compound	space group	method	hole-band spin splitting [meV]
C8H12Cl2P6O4	C2/c	ML-r2SCAN+SOC	0.00
PaNa₃O₄	I4/mmm, tetragonal	ML-r2SCAN+SOC	0.00
Ba₃B₂Se₆	I2₁2₁2₁, orthorhombic	ML-r2SCAN+SOC	0.69
InNpMgTe₃	Cmcm, orthorhombic	ML-r2SCAN+SOC	0.00
Ga₂Sr₄O₆Te	I4/mmm, tetragonal	ML-r2SCAN+SOC	0.00
NbH₁₀Si₄OS₂F₃	P1, triclinic	ML-r2SCAN+SOC	0.80
YH(CN2)	P21/m	ML-r2SCAN+SOC	0.00
Bi₃Ag₆MgK₄Cs₂	R3̄m, rhombohedral	ML-r2SCAN+SOC	0.00
PtSiO₄	P1, triclinic	ML-r2SCAN+SOC	59.00
LiTl₂PCl₆	R3, rhombohedral	ML-r2SCAN+SOC	1.83
YSnO₆H₂	P1̄, triclinic	ML-r2SCAN+SOC	0.00
VNaOCl₄	C2, monoclinic	ML-r2SCAN+SOC	1.91
BaMg₃O₄	Pmmm, orthorhombic	ML-r2SCAN+SOC	0.00
ScCa₄O₄N	I4/mmm, tetragonal	ML-r2SCAN+SOC	0.00
AgRbBr₆	P1̄, triclinic	ML-r2SCAN+SOC	0.00
Ca₂TeSe₄	Pbam, orthorhombic	ML-r2SCAN+SOC	0.00